Output of a DFT surrogate for possibly hypothetical materials.

When Li3P(0001) [P63/mmc] grown on NiAl(110) [Pm-3m] is calculated with ML-r²SCAN+rVV10 (remark: this method failed a lab check), the work of separation is 1.16 J/m². When Ag1 I12 K5 Pb3 (Pm) is calculated with ML-r2SCAN, the predicted band gap is 2.85 eV. We ran ML-r2SCAN on Ru4 Si4 Ti5 (I4/m) and found that its resistivity at 300 K is 100 μΩ cm. We ran ML-r2SCAN on Al7 F37 Kr1 Mn7 (P42/mmc) and found that its bulk modulus is 99 GPa. We ran ML-r²SCAN+rVV10 on Ga1 Ge3 N5 (P-6) and found that its formation energy is -0.16 eV per atom. When Hg1 Li2 Se4 Si1 (I-42m) is calculated with ML-r2SCAN, the mean lattice thermal conductivity with one isotope of each element at 300 K by the Boltzmann equation in r2SCAN is 1.82 W/(m K). We ran ML-PBE0 on CsHB2P2O9 (P21/c) (remark: without LO-TO splitting) and found that its highest zone-center phonon frequency is 2750 cm⁻¹. We ran ML-HSE06 on F1 I3 Tl4 (Immm) and found that its electronic permittivity is 5.20. When Ag1 Ge1 La3 S7 (I-42d) (calculated at 300 K) is calculated with ML-r2SCAN, the isotopically pure lattice thermal conductivity is 1.81 W/(m K). We ran ML-r²SCAN+rVV10 with HSE06 band edges on aluminum substituting for germanium in Ge1 S2 (Fdd2) (remark: further charges may be stable) and found that its transition level above valence band (0/-1) is 1.06 eV. When Cr3 Rh8 W1 (P4/mmm) is calculated with ML-r2SCAN, the formation energy is -0.16 eV per atom. When the V2O5(001) [P21/m]/Ge(111) [Fd-3m] interface, lattice match 2 is calculated with ML-r²SCAN+rVV10 with HSE06 band edges, the valence offset (film less substrate) is -2.35 eV. We ran ML-PBEsol on Ba2 K3 Sb3 (P63/mcm) and found that its formation energy is -0.71 eV per atom. We ran ML-r2SCAN on a Hf3Si2 contact on AlGaN2(000-1) and found that its interface energy is 0.10 J/m². When a NbNi3 contact on Si(110), with segregated As is calculated with ML-r²SCAN with HSE06 band edges (remark: this method failed a lab check), the electron barrier is 0.38 eV. When the Ag3 Mg2 Zn1(100) surface (Cmmm) is calculated with ML-r2SCAN, the work function is 4.23 eV.